According to ML-r²SCAN+rVV10 with HSE06 band edges, rhombohedral Al4C3(0001) on a triclinic HfZrO4(001) [baddeleyite (001)] substrate has a valence band offset E_v(film) − E_v(substrate) of 3.03 eV. According to ML-r²SCAN+rVV10 with HSE06 band edges, Pnma Mg2SiO4(101) on P-421m BaSe3(001) has a valence band offset E_v(film) − E_v(substrate) of -1.33 eV. At the ML-r²SCAN+rVV10 with HSE06 band edges level, tetragonal Bi2O2Te(103) on an orthorhombic Si2CN4(100) substrate shows a valence band offset E_v(film) − E_v(substrate) of 1.73 eV. According to ML-r²SCAN+rVV10 with HSE06 band edges, cubic PbTe(100) on a cubic Xe(100) substrate has a valence band offset E_v(film) − E_v(substrate) of 3.52 eV. According to ML-r²SCAN+rVV10 with HSE06 band edges, cubic ZnSe(110) on a Cu2SO4(111) (Fddd) substrate has a valence band offset E_v(film) − E_v(substrate) of 0.16 eV. According to ML-r²SCAN+rVV10 with HSE06 band edges, rhombohedral CaSnF6(01-12) on a trigonal CaSb2O6(11-20) substrate has a valence band offset E_v(film) − E_v(substrate) of -2.24 eV. At the ML-r²SCAN+rVV10 with HSE06 band edges level, cubic Rb2S(111) on a cubic RbAu(110) substrate shows a valence band offset E_v(film) − E_v(substrate) of -1.45 eV. At the ML-r²SCAN+rVV10 with HSE06 band edges level, triclinic Bi4O7(010) on a trigonal SiO2(10-11) substrate, coincidence cell 2 shows a valence band offset E_v(film) − E_v(substrate) of 2.81 eV.